Crystal; Symmetry; Theory; Remark; Result
Mg6Cr3In3C3N; P4/nmm; ML-r2SCAN; -; estimated band gap E_g 0.00 eV
NbBO4(110)/trigonal SiO2(01-11); -; ML-r²SCAN+rVV10; this method failed a lab check; ideal work of separation (W_sep) 1.39 J m⁻²